Machine-learning estimates, not calculations

We ran ML-r2SCAN on K_i(+1) in Cu2O (cuprite) and found that its diffusion barrier is 0.27 eV.
When one W atom in place of a host In atom adjacent to W at a site normally held by In in bixbyite In2O3 is calculated with ML-HSE06, the fixed-charge binding energy for W_In(+3) + W_In(+3) + e⁻ → W_In–W_In(+5) is -1.73 eV.
We ran estimated HSE06 on a Hf_Al substitution paired with interstitial nickel in wurtzite AlN and found that its fixed-charge binding energy (q = -1) is 1.04 eV.
When O on the Si sublattice next to the B_C substitutional defect in β-SiC is calculated with surrogate HSE06, the fixed-charge binding energy (q = -1) is 1.54 eV.
When interstitial Cr with Be at an interstitial site as its nearest neighbour in rutile GeO2 is calculated with surrogate HSE06, the binding energy of the neutral pair is 1.18 eV.
We ran ML-HSE06 on an iodine atom occupying a nitrogen site next to selenium replacing a nitrogen atom in β-Si3N4 (remark: shallow levels aren't counted) and found that its -1/-3 thermodynamic level (from VBM) is 5.73 eV.
We ran surrogate HSE06 on the Sc_Hf-Mn_i complex in monoclinic HfO2 (P21/c) and found that its fixed-charge binding energy for Sc_Hf(-1) + Mn_i(+2) → Sc_Hf–Mn_i(+1) is 0.87 eV.
We ran ML-predicted r2SCAN on Co(i) in charge state +2 in α-Al2O3 and found that its migration barrier is 3.17 eV.
When rhenium on the hafnium site beside carbon on the hafnium site in Hf0.5Zr0.5O2 in hafnia's polar orthorhombic form, with Hf and Zr in alternate (001) planes is calculated with estimated HSE06, the complex binding energy for total charge +3 is 1.17 eV.
When Hf substituting for Si next to an extra, interstitial N atom in orthorhombic Si2N2O is calculated with estimated HSE06, the defect-pair binding energy for Hf_Si(0) + N_i(+1) → Hf_Si–N_i(+1) is 0.44 eV.
When Zn on the La sublattice directly beside N occupying one O site in hexagonal La2O3 is calculated with estimated HSE06 (remark: shallow levels aren't counted), the transition level above valence band (+1/-1) is 2.4 eV.
When a nearest-neighbor pair of nitrogen at an oxygen site and beryllium on the titanium site in tetragonal SrTiO3 (I4/mcm) is calculated with ML-estimated HSE06 (remark: shallow levels aren't counted), the (+3/+2) level measured from the valence band maximum is 1.38 eV.
We ran surrogate HSE06 on the Re_Ga substitutional defect adjacent to the F-on-N substitution in wurtzite GaN (P63mc) (remark: shallow levels aren't counted) and found that its thermodynamic +4/+3 level above the valence band is 0.54 eV.
When migration of interstitial Ge in ZnS (F-43m) (zinc-blende, charge +4) is calculated with ML-r2SCAN, the migration enthalpy is 1.71 eV.
We ran estimated HSE06 on a Fe_Si substitution paired with a tungsten atom occupying a hafnium site in HfSiO4 (I41/amd) and found that its charge-neutral pair binding energy is 2.79 eV.
We ran ML-r2SCAN on Zr migration by the interstitial mechanism in LiTaO3 (R3c) (rhombohedral, charge +2) and found that its long-range migration barrier is 2.27 eV.